Estimated by a model fitted to DFT

HfSiO$_4$ [I4$_1$/amd], defect pair of a Be atom occupying a Si lattice site and a Zr atom occupying a Hf lattice site (BeSi–ZrHf) by ML-predicted HSE06 (remark: shallow levels aren't counted) => transition level above valence band (0/-1) 1.44 eV
4H-SiC, defect pair of a Re atom occupying a C lattice site and interstitial C ($\mathrm{Re_{C}}$–$\mathrm{C_{i}}$) by estimated HSE06 => binding energy (positive if they attract) (Re_C(+1) + C_i(0) → Re_C–C_i(+1)) 2.72 eV